## 4H-SiC(0001)–BaGe6 interface
ML-r2SCAN with HSE06 band edges results
remark: this method failed a lab check
n-type SBH: 0.92 eV

## c-BN(110)–LaPt5 interface
ML-r2SCAN with HSE06 band edges results
remark: this method failed a lab check
n-type SBH: 2.63 eV

## ScPt3 on Si(111), with segregated Ga
ML-r2SCAN with HSE06 band edges results
remark: this method failed a lab check
n-type SBH: 0.68 eV

## PdGe on 4H-SiC(0001)
ML-r2SCAN with HSE06 band edges results
remark: this method failed a lab check
n-type SBH: 1.60 eV

## SiGe(001)–BeAu interface
ML-r2SCAN with HSE06 band edges results
remark: this method failed a lab check
n-type SBH: 0.81 eV

## BP(001)–V3Ir interface
ML-r2SCAN with HSE06 band edges results
remark: this method failed a lab check
n-type SBH: 1.09 eV

## AlSb(001)–ZrW2 interface
ML-r2SCAN with HSE06 band edges results
remark: this method failed a lab check
n-type SBH: 0.91 eV

## Au3Zn on ZnO(0001)
ML-r2SCAN with HSE06 band edges results
remark: this method failed a lab check
n-type SBH: -0.06 eV

## Ni2Ga3 on H-terminated diamond(111)
ML-r2SCAN with HSE06 band edges results
remark: this method failed a lab check
n-type SBH: 4.82 eV

## GaAs(110)–Pd5In3 interface
ML-r2SCAN with HSE06 band edges results
remark: this method failed a lab check
n-type SBH: 0.70 eV

## Si(111)–PdTe interface, with segregated S
ML-r2SCAN with HSE06 band edges results
remark: this method failed a lab check
n-type SBH: 0.51 eV

## AlN(0001)–YNi3 interface
ML-r2SCAN with HSE06 band edges results
remark: this method failed a lab check
n-type SBH: 2.93 eV

## NiAs on c-BN(110)
ML-r2SCAN with HSE06 band edges results
remark: this method failed a lab check
n-type SBH: 2.85 eV

## MgIr2 on GaN(000-1)
ML-r2SCAN with HSE06 band edges results
remark: this method failed a lab check
n-type SBH: 1.15 eV

## Ge(001)–TaSi2 interface
ML-r2SCAN with HSE06 band edges results
remark: this method failed a lab check
n-type SBH: 0.57 eV

## Er5Ga3 on InAlP2(001)
ML-r2SCAN with HSE06 band edges results
remark: this method failed a lab check; 4f levels left out
n-type SBH: 0.72 eV

## ErS on InAlAs2(001)
ML-r2SCAN with HSE06 band edges results
remark: this method failed a lab check; 4f levels left out
n-type SBH: 0.61 eV

## CdSe(000-1)–Ti2AlN interface
ML-r2SCAN with HSE06 band edges results
remark: this method failed a lab check
n-type SBH: -0.06 eV

## diamond(111)–CuS interface
ML-r2SCAN with HSE06 band edges results
remark: this method failed a lab check
n-type SBH: 3.98 eV

## InAlAs2(001)–TiAl3 interface
ML-r2SCAN with HSE06 band edges results
remark: this method failed a lab check
n-type SBH: 0.39 eV

## AlGaN2(10-10)–Y5Si3 interface
ML-r2SCAN with HSE06 band edges results
remark: this method failed a lab check
n-type SBH: 1.68 eV

## ZnS(110)–TiGa3 interface
ML-r2SCAN with HSE06 band edges results
remark: this method failed a lab check
n-type SBH: 1.31 eV

## β-Ga2O3(001)–PdGa5 interface
ML-r2SCAN with HSE06 band edges results
remark: this method failed a lab check
n-type SBH: 0.86 eV

## 4H-SiC(0001)–ScB2 interface
ML-r2SCAN with HSE06 band edges results
remark: this method failed a lab check
n-type SBH: 1.31 eV

## AlGaN2(0001)–ScPd2Ga interface
ML-r2SCAN with HSE06 band edges results
remark: this method failed a lab check
n-type SBH: 1.84 eV

## CaAl2 on Ge(001)
ML-r2SCAN with HSE06 band edges results
remark: this method failed a lab check
n-type SBH: 0.33 eV

## AlN(0001)–Sc3FeC4 interface
ML-r2SCAN with HSE06 band edges results
remark: this method failed a lab check
n-type SBH: 2.36 eV

## VB2 on c-BN(001)
ML-r2SCAN with HSE06 band edges results
remark: this method failed a lab check
n-type SBH: 2.84 eV

## InGaP2(001)–Rh3Se8 interface
ML-r2SCAN with HSE06 band edges results
remark: this method failed a lab check
n-type SBH: 0.93 eV

## InAlAs2(110)–YIr2 interface
ML-r2SCAN with HSE06 band edges results
remark: this method failed a lab check
n-type SBH: 0.38 eV

## c-BN(001)–YH2 interface
ML-r2SCAN with HSE06 band edges results
remark: this method failed a lab check
n-type SBH: 2.95 eV

## NbGa3 on BP(001)
ML-r2SCAN with HSE06 band edges results
remark: this method failed a lab check
n-type SBH: 1.06 eV